# Neural-network predictions for real and hypothetical materials (not calculations)

With ML-r²SCAN, we obtain for Cu3Ga2PdSr4 in P-3, No. 147 a N(EF) of 0.532 per eV per atom. With ML-r²SCAN, we obtain for CaAu2Ge2 in I4/mmm a N(EF) of 0.292 per eV per atom. With ML-r²SCAN, we obtain for CrNi4Pd in F-43m, No. 216 a N(EF) of 1.14 per eV per atom. Calculations on AuPSb2 in Im-3, No. 204 with ML-r²SCAN yield a N(EF) of 0.344 per eV per atom. Calculations on AlAsHf4NSn in P-6m2, No. 187 with ML-r²SCAN yield a N(EF) of 0.373 per eV per atom. Calculations on Au2NiY8 in C2/m, No. 12 with ML-r²SCAN yield a N(EF) of 0.74 per eV per atom. With ML-r²SCAN+rVV10, we obtain for BBiLa4S2 in Cmcm, No. 63 a N(EF) of 0.398 per eV per atom. Calculations on AsBi2Ir3 in Cmc2_1, No. 36 with ML-r²SCAN yield a N(EF) of 0.463 per eV per atom.